According to ML-r2SCAN+rVV10, SiO<sub>2</sub>(101) (P4<sub>1</sub>2<sub>1</sub>2) on top of RbTbS<sub>2</sub>(0001) (remark: this method failed a lab check) has a work of separation (WoS) of 0.66 J m⁻². According to ML-r2SCAN+rVV10, NbO<sub>2</sub>(100) on top of Si<sub>2</sub>CN<sub>4</sub>(100) (remark: this method failed a lab check) has a work of separation (WoS) of 1.33 J m⁻². At the ML-r2SCAN+rVV10 level, Si<sub>2</sub>N<sub>2</sub>O(110) on top of BaTiF<sub>6</sub>(10-10) (remark: this method failed a lab check) shows a work of separation (WoS) of 1.07 J m⁻². At the ML-r2SCAN+rVV10 level, Sc<sub>2</sub>S<sub>3</sub>(001) on top of RuSb<sub>2</sub>(110) (remark: this method failed a lab check) shows a work of separation (WoS) of 0.52 J m⁻². According to ML-r2SCAN+rVV10, Nb(110) on top of TeO<sub>2</sub>(101) (remark: this method failed a lab check) has a work of separation (WoS) of 4.28 J m⁻². At the ML-r2SCAN+rVV10 level, Lu(10-10) on top of MnPS<sub>3</sub>(001) (remark: this method failed a lab check) shows a work of separation (WoS) of 2.69 J m⁻². According to ML-r2SCAN+rVV10, MoSe<sub>2</sub>(0001) on top of Li<sub>2</sub>AgSb(110) (remark: this method failed a lab check) has a work of separation (WoS) of 0.40 J m⁻². According to ML-r2SCAN+rVV10, Cu(111) on top of IrF<sub>3</sub>(0001) (remark: this method failed a lab check) has a work of separation (WoS) of 2.03 J m⁻². At the ML-r2SCAN+rVV10 level, R-3m NaInS2(10-14) on Fm-3m ScSb(100) (remark: this method failed a lab check) shows a work of separation (WoS) of 0.70 J m⁻². According to ML-r2SCAN+rVV10, NiSi(001) on top of Zr<sub>3</sub>O(10-11) (remark: this method failed a lab check) has a work of separation (WoS) of 3.81 J m⁻². According to ML-r2SCAN+rVV10, PtIn<sub>2</sub>(110) on top of LaCuO<sub>2</sub>(01-12) (remark: this method failed a lab check) has a work of separation (WoS) of 0.82 J m⁻². At the ML-r2SCAN+rVV10 level, Au(111) on top of TaAs<sub>2</sub>(10-1) (remark: this method failed a lab check) shows a work of separation (WoS) of 1.44 J m⁻². At the ML-r2SCAN+rVV10 level, LaRh<sub>2</sub>(100) on top of Ag<sub>2</sub>SO<sub>4</sub>(111) (remark: this method failed a lab check) shows a work of separation (WoS) of 2.35 J m⁻². At the ML-r2SCAN+rVV10 level, Fm-3m TiC(100) on P21/c Ba2TiO4(001), fit 2 (remark: this method failed a lab check) shows a work of separation (WoS) of 0.60 J m⁻². According to ML-r2SCAN+rVV10, YZn(110) on top of Cu(111), lattice match 2 (remark: this method failed a lab check) has a work of separation (WoS) of 2.94 J m⁻². According to ML-r2SCAN+rVV10, Mg<sub>3</sub>P<sub>2</sub>O<sub>8</sub>(011) on top of CaCu<sub>4</sub>S<sub>3</sub>(011) (Cmcm) (remark: this method failed a lab check) has a work of separation (WoS) of 0.64 J m⁻².